NiSi₂ (110)–ML InSe interface | ML-r2SCAN+rVV10 with HSE06 band edges (remark: this method failed a lab check) | electron barrier: 0.52 eV
Pd₉Pt₆Pb₅O₄₀ (palladium platinum lead oxide) [No. 8] | ML-HSE06 | predicted band gap: 1.83 eV
Ba₂Nb₂O₇ (barium niobium oxide) [No. 36] | ML-HSE06 | electronic permittivity: 4.22
Na3SnBi2 [P4/mmm] | ML-r2SCAN+rVV10 | shear modulus: 17.1 GPa
BNbO₄ [No. 10] | ML-r2SCAN | electronic permittivity by r2SCAN: 4.91
Cl₃Cs₄F [No. 65] | ML-r2SCAN+rVV10 | predicted band gap: 5.35 eV
Mg₂Zr₇O₁₆ (magnesium zirconium oxide) [No. 148] | ML-r2SCAN | hole mass: 4.2 m_e
BeIn₂O₆Si [No. 5] | ML-r2SCAN (remark: without LO-TO splitting) | highest zone-center phonon frequency: 973 cm-1